Machine-learning estimates for possibly hypothetical materials (not first-principles results):

At the ML-HSE06+D3 level, Ca₃CuTeS [I4₁md] shows an enthalpy of formation of -1.36 eV/atom.
According to ML-r2SCAN+rVV10, the (100) face of Ti₅GaAs₂ (titanium gallium arsenide) [I4/mcm] has a work function Φ of 4.12 eV.
At the ML-DFT-r2SCAN level, a dilute Zr solute in Ti [P63/mmc] shows a heat of solution with respect to the pure elemental solute of 0.32 eV.
At the ML-r2SCAN+U level, Mn₂Te(BTe₃) [Pnma] (remark: without LO-TO splitting) shows a highest Γ-point phonon frequency of 612 1/cm.
At the ML model of a learned potential level, silicon magnesium oxynitride glass (Mg/(Si+Mg) = 0.27, N/(N+O) = 0.21) shows a volumetric mass density of 2.59 g/cm3.
According to an ML model of the study of a defect (r2SCAN, against HSE06's band edges), substitutional Se on the Te site in Al₂GeTe [I4̄2d] (remark: further charges may be stable) has a ΔHf of the defect at EF = E_VBM + Eg/2 in its most favorable growth limit of 0.27 eV.
According to ML-DFT-r2SCAN, La3Bi on amorphous HfO2 (remark: a learned potential made the glass; this method failed a lab check) has an eWF of 3.25 eV.
According to ML-DFT-r2SCAN, the (112̄3) face of CoIr₂SeS₃ [R3̄m] has a r²SCAN adsorption energy of CH₃ of 0.19 eV.
At the ML-r2SCAN with HSE06's shift level, Ti₀.₅₆Y₀.₄₄O₁.₇₈ glass (remark: a learned potential made the glass; this method failed a lab check) shows a predicted Eg (Tauc) of 4.33 eV.
At the ML-DFT-r2SCAN level, Ta₂CAs₂ [P3̄m1] shows a predicted energy gap of 0.00 eV.
According to ML-r2SCAN with HSE06 band edges, substitutional Te on the Sb site in orthorhombic Sb₂O₃ [Pccn] (at the defect's most favorable μ limit) (remark: further charges may be stable) has a formation energy (EF = Eg/2) of 0.81 eV.
According to ML-DFT-HSE06, 45Al2O3–32Ta2O5–23La2O3 glass (mol%) (remark: a learned potential made the glass) has a predicted band gap including tail states of 5.19 eV.
According to ML-DFT-r2SCAN, the (102̄) face of FeAu₂F₈ (iron gold fluoride) [P2₁/c] (from the bulk band edges) has a VBM depth below vacuum of 8.55 eV.
At the ML-DD-RSH-CAM level, substitutional Li on the Be site in Be₅Se₄S [Immm] (remark: further charges may be stable) shows a (-1/0) level relative to the valence band maximum of 0.17 eV.
At the ML-DFT-r2SCAN level, intermetallic SrNiAl₂ [Cmcm] shows a shear modulus G of 39.9 GPa.
According to ML-r2SCAN+rVV10, amorphous Ge39S15Se29Te17 (remark: a learned potential made the glass) has a volumetric mass density of 4.43 g/cm3.